# Properties predicted by machine learning for real and hypothetical materials (not calculations)

compound & symmetry & method & ⟨m$_{h}$*⟩ [m_e] \\
\hline
BeGeN$_{2}$ & P3m1, #156 & ML-r²SCAN+rVV10, averaged at 300 K & 1.03 \\